A fitted model's guesses

Calculations on La5Ce5Te4Se2S4 (space group Cmmm) with ML-DFT-r2SCAN yield an energy width ΔE of the hyperbolic window of 0.00 eV.
With ML-DFT-r2SCAN, we obtain for Sc2NiAs2P2 (space group R-3m) an energy width ΔE of the hyperbolic window of 0.00 eV.
Calculations on Ti5Al7Ga3Ir (space group Pnma) with ML-DFT-r2SCAN yield an energy width ΔE of the hyperbolic window of 0.00 eV.
With ML-DFT-r2SCAN, we obtain for B$_{2}$Cr$_{10}$Ge$_{6}$Sc (space group P2/m) an energy width ΔE of the hyperbolic window of 0.00 eV.
With ML-DFT-r2SCAN, we obtain for Ru2Cu3Zn3 (space group Immm) an energy width ΔE of the hyperbolic window of 0.00 eV.
With ML-DFT-r2SCAN, we obtain for Al12Ir4PtAu (space group Immm) an energy width ΔE of the hyperbolic window of 0.00 eV.
Calculations on HfPd8As2 (space group I41md) with ML-DFT-r2SCAN yield an energy width ΔE of the hyperbolic window of 0.00 eV.
Calculations on Cu$_{5}$La$_{5}$Sc$_{2}$Si$_{6}$Zn$_{4}$ (space group I4/mmm) with ML-DFT-r2SCAN yield an energy width ΔE of the hyperbolic window of 0.00 eV.
Calculations on CaPd$_{2}$Zn$_{4}$ (space group P4$_{2}$/mnm) with ML-DFT-r2SCAN yield an energy width ΔE of the hyperbolic window of 0.00 eV.
Calculations on Cd$_{4}$NdPrSc$_{2}$ (space group C2/m) with ML-DFT-r2SCAN yield an energy width ΔE of the hyperbolic window of 0.00 eV.
With ML-DFT-r2SCAN, we obtain for CrNiV$_{2}$ (space group P4/mmm) an energy width ΔE of the hyperbolic window of 0.00 eV.
Calculations on B$_{3}$Pd$_{2}$Ti$_{2}$ (space group Cmcm) with ML-DFT-r2SCAN yield an energy width ΔE of the hyperbolic window of 0.00 eV.
With ML-DFT-r2SCAN, we obtain for In$_{2}$MgPd$_{9}$ (space group P4/mmm) an energy width ΔE of the hyperbolic window of 0.00 eV.
With ML-DFT-r2SCAN, we obtain for Ag$_{2}$Sr$_{3}$Y$_{3}$ (space group Cmcm) an energy width ΔE of the hyperbolic window of 0.00 eV.
Calculations on Co$_{3}$Ni$_{7}$Pd$_{3}$Rh$_{3}$Tc$_{3}$ (space group Imm2) with ML-DFT-r2SCAN yield an energy width ΔE of the hyperbolic window of 0.00 eV.
With ML-DFT-r2SCAN, we obtain for Hf3V17B12C6 (space group R3m) an energy width ΔE of the hyperbolic window of 0.00 eV.
With ML-DFT-r2SCAN, we obtain for Ga$_{3}$Ni$_{2}$Ti (space group P4/mmm) an energy width ΔE of the hyperbolic window of 0.00 eV.
Calculations on PSnY$_{2}$ (space group R$\bar{3}$m) with ML-r²SCAN+rVV10 yield an energy width ΔE of the hyperbolic window of 0.00 eV.
Calculations on Mg$_{3}$Pd$_{2}$Sn (space group P4/mmm) with ML-DFT-r2SCAN yield an energy width ΔE of the hyperbolic window of 0.00 eV.
Calculations on MgTi2CN2 (space group P-3m1) with ML-DFT-r2SCAN yield an energy width ΔE of the hyperbolic window of 0.00 eV.
With ML-r²SCAN+rVV10, we obtain for Ge$_{2}$SeTe (space group R$\bar{3}$m) an energy width ΔE of the hyperbolic window of 0.00 eV.
Calculations on Ti6GaAs2 (space group P-62m) with ML-DFT-r2SCAN yield an energy width ΔE of the hyperbolic window of 0.00 eV.
With ML-DFT-r2SCAN, we obtain for LaSc3Ga4 (space group P4/mmm) an energy width ΔE of the hyperbolic window of 0.00 eV.
With ML-DFT-r2SCAN, we obtain for Ge$_{2}$SnSr$_{2}$ (space group P4/mbm) an energy width ΔE of the hyperbolic window of 0.00 eV.
Calculations on Zr2Cu2Te3C2Se (space group P3m1) with ML-r²SCAN+rVV10 yield an energy width ΔE of the hyperbolic window of 0.06 eV.
Calculations on Ag$_{5}$La$_{2}$ (space group C2/m) with ML-DFT-r2SCAN yield an energy width ΔE of the hyperbolic window of 0.00 eV.
With ML-r²SCAN+rVV10, we obtain for Fe$_{2}$InTe (space group Cmcm) an energy width ΔE of the hyperbolic window of 0.00 eV.
Calculations on Co$_{16}$Pt$_{8}$SnTa$_{3}$Y$_{3}$ (space group R3m) with ML-DFT-r2SCAN yield an energy width ΔE of the hyperbolic window of 0.00 eV.
With ML-DFT-r2SCAN, we obtain for Si$_{2}$Sr$_{2}$Zn$_{3}$ (space group C2/m) an energy width ΔE of the hyperbolic window of 0.00 eV.
Calculations on Li3Sc2Al8Cu3Au8 (space group Cmce) with ML-DFT-r2SCAN yield an energy width ΔE of the hyperbolic window of 0.00 eV.
Calculations on HfSe$_{4}$Sn (space group P2/m) with ML-r²SCAN+rVV10 yield an energy width ΔE of the hyperbolic window of 0.00 eV.
With ML-DFT-r2SCAN, we obtain for HfCoGa2 (space group I4mm) an energy width ΔE of the hyperbolic window of 0.00 eV.